Predictions of a model fitted to DFT for real and hypothetical materials

Task: estimate the ML-r2SCAN result for AgBi(CO3)2 (space group C2/c).
Answer: elastic constant (C44) 17.7 GPa